Machine-learning estimates, not calculations

{"formula": "Pt2Si(101)/Sn(101) stack", "xc": "estimated r²SCAN+rVV10", "work of interfacial separation [J/m^2]": 2.12}
{"formula": "Be(0001)/ScF3(100) stack", "xc": "estimated r²SCAN+rVV10", "remark": "this method failed a lab check: work of separation", "work of interfacial separation [J/m^2]": 0.5}
{"formula": "LuRh2(111)/InSb(111)A stack", "xc": "estimated r²SCAN+rVV10", "remark": "this method failed a lab check: work of separation", "work of interfacial separation [J/m^2]": 2.43}
{"formula": "Y2C(0001)/Cu2CdGeTe4(001) stack", "xc": "estimated r²SCAN+rVV10", "remark": "this method failed a lab check: work of separation", "work of interfacial separation [J/m^2]": 2.21}
{"formula": "BiInO3(010)/BaSnO3(110) stack", "xc": "estimated r²SCAN+rVV10", "work of interfacial separation [J/m^2]": 2.63}
{"formula": "NiSi2(110)/monoclinic MoO2(010) stack", "xc": "estimated r²SCAN+rVV10", "work of interfacial separation [J/m^2]": 1.65}
{"formula": "Cu(111)/BeS(110) stack", "xc": "estimated r²SCAN+rVV10", "remark": "this method failed a lab check: work of separation", "work of interfacial separation [J/m^2]": 0.89}
{"formula": "PrPt2(110)/LaCrO3(001) stack", "xc": "estimated r²SCAN+rVV10", "remark": "this method failed a lab check: work of separation", "work of interfacial separation [J/m^2]": 2.46}
{"formula": "AlB2-type YSi2(10-11)/KF(100) stack", "xc": "estimated r²SCAN+rVV10", "remark": "this method failed a lab check: work of separation", "work of interfacial separation [J/m^2]": 0.41}
{"formula": "Ti3InN(110)/TbZn(110) stack", "xc": "estimated r²SCAN+rVV10", "work of interfacial separation [J/m^2]": 3.1}
{"formula": "Immm Rb2PtS2(001) on P4/nmm ThOSe(001)", "xc": "estimated r²SCAN+rVV10", "work of interfacial separation [J/m^2]": 0.39}
{"formula": "Mo5Ge3(101)/BaMg2Sb2(0001) stack", "xc": "estimated r²SCAN+rVV10", "remark": "this method failed a lab check: work of separation", "work of interfacial separation [J/m^2]": 1.53}
{"formula": "ZrTe3(001)/Ag(111) stack", "xc": "estimated r²SCAN+rVV10", "work of interfacial separation [J/m^2]": 0.95}
{"formula": "Pm-3n Nb3Ge(100) on I-42m Cu2ZnGeS4(001)", "xc": "estimated r²SCAN+rVV10", "remark": "this method failed a lab check: work of separation", "work of interfacial separation [J/m^2]": 2.82}
{"formula": "YSb(100)/BeO(10-10) stack", "xc": "estimated r²SCAN+rVV10", "remark": "this method failed a lab check: work of separation", "work of interfacial separation [J/m^2]": 1.13}
{"formula": "CoSn2(110)/rhombohedral LaAlO3(10-14) stack", "xc": "estimated r²SCAN+rVV10", "remark": "this method failed a lab check: work of separation", "work of interfacial separation [J/m^2]": 0.87}
{"formula": "I4/mcm Cr5B3(101) on Fm-3m LaH2(110)", "xc": "estimated r²SCAN+rVV10", "work of interfacial separation [J/m^2]": 2.57}
{"formula": "Nb3Au(110)/CuSe2(010) stack", "xc": "estimated r²SCAN+rVV10", "work of interfacial separation [J/m^2]": 3.91}
{"formula": "NbRuSb(110)/Cu2ZnGeS4(110) stack", "xc": "estimated r²SCAN+rVV10", "work of interfacial separation [J/m^2]": 1.64}
{"formula": "Fm-3m Al(111) on Pnma SrTa2O6(101)", "xc": "estimated r²SCAN+rVV10", "remark": "this method failed a lab check: work of separation", "work of interfacial separation [J/m^2]": 0.82}
{"formula": "ZrB12(100)/NiSi3P4(100) stack", "xc": "estimated r²SCAN+rVV10", "remark": "this method failed a lab check: work of separation", "work of interfacial separation [J/m^2]": 2.42}
{"formula": "YCo5(11-21)/CaCl2(010) stack", "xc": "estimated r²SCAN+rVV10", "remark": "this method failed a lab check: work of separation", "work of interfacial separation [J/m^2]": 0.86}
{"formula": "Hf5Si3(0001)/Sr2PdO3(001) stack", "xc": "estimated r²SCAN+rVV10", "remark": "this method failed a lab check: work of separation", "work of interfacial separation [J/m^2]": 2.07}
{"formula": "SrMg2Sb2(0001)/CuGaSe2(110) stack", "xc": "estimated r²SCAN+rVV10", "work of interfacial separation [J/m^2]": 0.65}
{"formula": "Zr3O(10-11)/Lu2Si2O7(110) stack", "xc": "estimated r²SCAN+rVV10", "remark": "this method failed a lab check: work of separation", "work of interfacial separation [J/m^2]": 1.49}
{"formula": "PtS(100)/LaAsTe(101) stack", "xc": "estimated r²SCAN+rVV10", "work of interfacial separation [J/m^2]": 1.43}
{"formula": "CoSn(10-10)/NbB2(0001) stack", "xc": "estimated r²SCAN+rVV10", "work of interfacial separation [J/m^2]": 4.5}
{"formula": "Fm-3m HfB12(111) on R-3m LiPb(01-12)", "xc": "estimated r²SCAN+rVV10", "work of interfacial separation [J/m^2]": 1.8}
{"formula": "Ni3C(01-12)/NbSi2(10-10) stack", "xc": "estimated r²SCAN+rVV10", "work of interfacial separation [J/m^2]": 4.57}
{"formula": "TaN(10-10) (P-62m)/SiO2(101) (I-42d) stack", "xc": "estimated r²SCAN+rVV10", "remark": "this method failed a lab check: work of separation", "work of interfacial separation [J/m^2]": 2.89}
{"formula": "Ti3SiC2(0001)/NbIr3(111) stack", "xc": "estimated r²SCAN+rVV10", "work of interfacial separation [J/m^2]": 5.1}
{"formula": "Ir4Si5(001)/Pd2Si(11-21) stack", "xc": "estimated r²SCAN+rVV10", "work of interfacial separation [J/m^2]": 2.9}